Surrogate-model predictions (not simulated directly):

ML-DFT-PBEsol run on CaPt2 in No. 227 finished: estimated Eg = 0.0 eV
ML-DFT-r2SCAN run on O5SbV in No. 9 finished: conduction-band effective mass = 2.0 m_0
ML-DFT-HSE06 run on amorphous Si13Sb87 (remark: a learned potential made the glass) finished: estimated gap without tail states = 1.3 eV
ML-DFT-r2SCAN run on Au8Ce3In4Sr in No. 166, neutral missing Au atom, Au-rich finished: formation energy E_f = 0.8 eV
ML-r²SCAN+rVV10 run on Fm-3m PbS(111) on R3c BiFeO3(11-20) (remark: this method failed a lab check) finished: work of separation W_sep = 0.6 J/m2
ML-DFT-r2SCAN run on LaNiIn in C2/m finished: modulus of elasticity in shear = 28 GPa
ML-DFT-r2SCAN run on Cd3Ru gate electrode on ZrO2 (remark: a learned potential made the glass) finished: unrelaxed W_sep = 0.6 J/m2
ML-r²SCAN+rVV10, quasi-harmonic to first order run on elemental nitrogen in No. 166 finished: αV/3 at 300 K (r2SCAN) = 33 ppm/K
ML-r²SCAN+rVV10 run on lead monoselenide in No. 63, neutral missing Se atom, Se-rich finished: formation energy E_f = 2.4 eV
ML-r²SCAN+rVV10 with HSE06 band edges run on cubic AgBr(100)/chalcopyrite AgGaTe2(101) heterojunction finished: hole barrier from AgBr into AgGaTe2 = -0.6 eV
ML-DFT-r2SCAN run on Cl impurity in HCP Co at T = 550 K finished: GB segregation free energy = -1.1 eV
ML-DFT-PBEsol run on sodium beryllate in No. 72 finished: static relative permittivity = 8
ML-DFT-r2SCAN run on Mn2FeTiAl4 in P422 finished: estimated Eg = 0.0 eV
ML-HSE06 + SOC run on In0.3125Al0.6875As0.6875Sb0.3125/In0.75Ga0.25As0.5P0.5 heterojunction grown on InAs(110) (remark: this method failed a lab check) finished: hole barrier from In0.3125Al0.6875As0.6875Sb0.3125 into In0.75Ga0.25As0.5P0.5 = 0.1 eV
ML-DFT-HSE06 run on MoZn7Ge8As12Al4 in P1 finished: estimated Eg = 0.6 eV
ML-r²SCAN+rVV10 run on glassy silicon lanthanum boron oxynitride (Si0.76La0.12B0.12O1.689N0.127) (remark: a learned potential made the glass) finished: gravimetric density = 2.8 g/cm³